Surrogate-model predictions

- bixbyite In2O3 (space group Ia-3), W-on-In substitution as a nearest neighbour of an extra Co atom between lattice sites: ML-HSE06 charge-neutral pair binding energy -0.43 eV
- hexagonal La2O3, Li atom occupying a La site paired with Nb replacing a La atom: ML-estimated HSE06 fixed-charge binding energy for Li_La(-2) + Nb_La(-2) → Li_La–Nb_La(-4) -0.14 eV
- θ-Al2O3, Te substituting for O and one Mg atom in place of a host Al atom side by side: estimated HSE06 charge-conserving binding energy for Mg_Al(-1) + Te_O(+1) → Mg_Al–Te_O(0) 1.09 eV
- monoclinic Ga2O3, interstitial F atom and the Si_O substitutional defect on neighbouring sites: ML-HSE06 equilibrium binding energy at the conduction band's bottom -0.12 eV
- diamond cubic Si (space group Fd-3m), Cr interstitial next to a Na atom at an interstitial site: ML-estimated HSE06 pair binding energy (Cr_i(0) + Na_i(+1) → Cr_i–Na_i(+1)) 0.3 eV
- cubic BAs (space group F-43m), nearest-neighbor pair of a Li interstitial and the As vacancy: ML-estimated HSE06 neutral complex dissociation energy 2.46 eV
- cubic InP (space group F-43m), Sr in place of one In atom beside Ga substituting for P: ML-predicted HSE06 binding energy for all-neutral constituents 1.23 eV
- ZnTe (space group F-43m), substitutional In on the Zn sublattice paired with substitutional Si on the Zn sublattice: surrogate HSE06 E_B (neutral) 0.51 eV
- wurtzite GaN, nearest-neighbour pair of a single Y atom replacing Ga and W occupying one Ga site: surrogate HSE06 binding energy evaluated at mid-gap 0.17 eV
- fluorite CaF2, Mg on the Ca site next to a Cu_i interstitial: estimated HSE06 binding energy (positive if they attract) (Mg_Ca(0) + Cu_i(-1) → Mg_Ca–Cu_i(-1)) 0.62 eV
- m-ZrO2, Cl on the O sublattice in the first coordination shell of Be substituting for Zr: ML-estimated HSE06 neutral-state association energy 5.44 eV
- beta-Si3N4 (space group P63/m), Ge_Si-Re_Si pair: surrogate HSE06 complex binding energy, Ge_Si(0) + Re_Si(+2) → Ge_Si–Re_Si(+2) -0.06 eV
- wurtzite AlN, B on Al's site next to O on N's site: ML-HSE06 energy lowering upon pairing, B_Al(0) + O_N(-1) → B_Al–O_N(-1) 0.9 eV
- 4H-carborundum (space group P63mc), defect pair of scandium substituting for silicon and a vanadium interstitial: ML-estimated HSE E_bind (Sc_Si (q = -1) + vanadium_i (q = +3) -> (Sc_Si-vanadium_i) (q = +2), > 0 is attractive) 2.07 eV
- zinc-blende GaP (space group F-43m), Cd on Ga's site next to Si on P's site: surrogate HSE06 energy lowering upon pairing, Cd_Ga(-1) + Si_P(-1) → Cd_Ga–Si_P(-2) -0.61 eV
- m-HfO2, nearest-neighbor pair of interstitial Co and Sr in place of one Hf atom: ML-HSE06 energy gain upon Sr_Hf(-2) + Co_i(+3) → Sr_Hf–Co_i(+1) 1.96 eV
- wurtzite ZnO, substitutional F on the O sublattice paired with a Zn interstitial: estimated HSE06 binding energy, neutral complex from neutral partners -0.36 eV
- cuprite Cu2O, nearest-neighbour configuration of Ti substituting for Cu and the F-on-O substitution: ML-estimated HSE06 binding energy at E_F = mid-gap 0.9 eV
- zinc-blende GaAs, P on As's site next to a vacancy of Ga: ML-HSE06 defect-pair binding energy for P_As(0) + v_Ga(-3) → P_As–v_Ga(-3) 0.1 eV
- wurtzite BeO (space group P63mc), Nb on Be's site next to Se on O's site: ML-estimated HSE06 fixed-charge binding energy for Nb_Be(0) + Se_O(0) → Nb_Be–Se_O(0) 1.15 eV
- quartz (SiO2) (space group P3221), Zn on Si's site next to a vacancy of O: estimated HSE06 charge-neutral pair binding energy 5.59 eV
- rock salt magnesia, complex formed by vanadium in an interstitial position and B substituting for Mg: ML-HSE06 E_bind (B_Mg⁺ + vanadium_i³⁺ -> (B_Mg–vanadium_i)⁴⁺, > 0 is attractive) 0.44 eV
- rhombohedral LaAlO3 (space group R-3c), Ni atom at an interstitial site beside interstitial F: ML-HSE06 binding energy for F_i(0) + Ni_i(+4) → F_i–Ni_i(+4) 0.64 eV
- diamond, gallium in place of one carbon atom next to an oxygen atom occupying a carbon site: ML-estimated HSE06 binding energy (positive if they attract) (Ga_C(-1) + O_C(-1) → Ga_C–O_C(-2)) 2.52 eV